Within ML-DFT-r2SCAN, C7H4Cu2N6 [P212121] is found to have an electronic contribution to the dielectric constant from r2SCAN of 3.7.
monolayer MoTe₂ on an Au(111) electrode was studied in ML-r2SCAN+rVV10, where its unrelaxed work of adhesion equals 0.8 J m⁻².
Within ML-DFT-r2SCAN, PtTa₄W₃(110) [Pmmm] is found to have a work function of 4.6 eV.
BaBi₂CdRb₂(001) [P2₁] was studied in ML-r2SCAN+rVV10, where its E_vac − E_VBM equals 2.2 eV.
C₈H₆CrO₄ [P-1] was studied in ML-DFT-HSE06, where its predicted bandgap energy equals 4.1 eV.
β-Al1.25In0.25Ga0.5O3/β-Al1.25In0.5Ga0.25O3 on β-Al0.75Ga1.25O3(−201) was studied in an ML model of a dielectric-dependent hybrid + SOC (remark: this method failed a lab check), where its barrier height for holes going from β-Al₁.₂₅In₀.₂₅Ga₀.₅O₃ to β-Al₁.₂₅In₀.₅Ga₀.₂₅O₃ equals -0.3 eV.
amorphous Zr39Zn35Sn26 oxide was studied in ML-r2SCAN+rVV10 (remark: a learned potential made the glass), where its E equals 121 GPa.
Bi₃Te [Pm-3n] was studied in ML-DFT-r2SCAN, where its αV/3 at 300 K equals 19 10⁻⁶/K.
Within ML-DFT-r2SCAN, Ca₃Ge₈La₄Mn₂Rh₇ [P-1] is found to have a predicted bandgap energy of 0.0 eV.
B₆Mg₃O₂₅Ta₂V₄ [I-4] was studied in ML-DFT-HSE06, where its high-frequency dielectric constant equals 4.2.
Ge–Mg–O–N glass (29.7 at.% Ge, 12.7 at.% Mg, 28.2 at.% O and 29.3 at.% N) was studied in ML-r2SCAN+rVV10 (remark: a learned potential made the glass), where its ΔEf equals -1.3 eV per atom.
Within ML-DFT-r2SCAN, non-crystalline CoZrB (atomic ratio Co:Zr:B = 74:6:20) (remark: a learned potential made the glass; the modulus is about 15% above a fully relaxed glass's) is found to have an E of 174 GPa.
Within ML-DFT-r2SCAN, amorphous SiO₂/HfO₂ with a mixed-oxide dipole layer (75% Po, 25% Lu) (remark: a learned potential made the glass; this method failed a lab check; the HfO2 is largely crystalline) is found to have a Vth shift of -0.77 V.
As₇CuMn₇Rh₈Si [P-62m] was studied in ML-DFT-r2SCAN, where its intrinsic resistivity at 300 K equals 72 μΩ-cm.
the InAlAs (In content 31.25%)–InAlAs (In content 50%) heterointerface, (110) orientation, at the in-plane lattice constant of InP was studied in ML-HSE06 + SOC (remark: this method failed a lab check), where its barrier height for holes going from In₀.₃₁₂₅Al₀.₆₈₇₅As to In₀.₅Al₀.₅As equals 0.0 eV.
The (010) surface of Pd2GaSb [Cmcm] was studied in ML-RPBE, where its RPBE-calculated carbon adsorption energy ΔE_C* equals 4.2 eV.
Within ML-DFT-r2SCAN, TiRu on Si(110) is found to have an interface energy E_int of 0.8 J m⁻².
Within ML-r2SCAN+rVV10 with HSE06 band edges, Hᵢ in Te [R-3] (remark: further charges may be stable) is found to have a (0/1+) level relative to the valence band maximum of 0.6 eV.
Within ML-r2SCAN and r2SCAN+rVV10, Cd₅P₄ [Cmce] is found to have a static k value of 27.
a film of TaN(100) (Fm-3m) on Cu₆Sn₅(110) (C2/c) was studied in ML-r2SCAN+rVV10 (remark: this method failed a lab check), where its work of separation equals 1.7 J m⁻².
Within ML-r2SCAN+rVV10 with HSE06 band edges, the MgSe(100) (Fm-3m)/BaO₂H₂(001) (P2₁/c) heterojunction is found to have a barrier height for holes going from MgSe to BaO₂H₂ of 2.6 eV.
Within ML-r2SCAN+rVV10, a bilayer of LiOs₂NH₂Br (remark: this method failed a lab check) is found to have a work of separation of 0.38 J m⁻².
BaLi₂Mg₃ [P6/mmm] was studied in ML-DFT-PBEsol, where its predicted bandgap energy equals 0.0 eV.
Ni2BeO3 [P21] was studied in ML-DFT-r2SCAN, where its predicted bandgap energy equals 1.7 eV.
GaMoO₆Pb₂(001) [P2₁/c] was studied in ML-r2SCAN+U, where its surface formation energy equals 0.7 J m⁻².
Within ML-DFT-r2SCAN, Ag27Pb2Sn24As4 [R-3m] is found to have a shear modulus of 20 GPa.
Within ML-r2SCAN with HSE06's shift, TaGeSe glass (atomic ratio Ta:Ge:Se = 6:11:83) (remark: a learned potential made the glass; this method failed a lab check) is found to have a predicted Tauc optical gap of 1.6 eV.
Within ML-DFT-r2SCAN, Ag₃GeMg(31-1) [C2/c] is found to have a work function of 4.3 eV.
BiGaSe3 [P61] (temperature: 300) was studied in ML-r2SCAN+rVV10, where its directionally averaged lattice thermal conductivity κl at 300 K for a monoisotopic composition (Peierls–Boltzmann equation, r2SCAN) equals 1.0 W m-1 K-1.
OP₃Sr₃Ta [Pnma] was studied in ML-DFT-r2SCAN, where its valence-band hole effective mass equals 1.2 m0.
RuAl(110) on YAlO3(010) (orthorhombic perovskite structure) was studied in ML-r2SCAN+rVV10 with HSE06 band edges, where its n-type barrier height equals 3.9 eV.
InSiAsS glass (atomic ratio In:Si:As:S = 29:29:10:32) was studied in ML-r2SCAN with HSE06's shift (remark: a learned potential made the glass; this method failed a lab check), where its predicted Tauc optical gap equals 1.0 eV.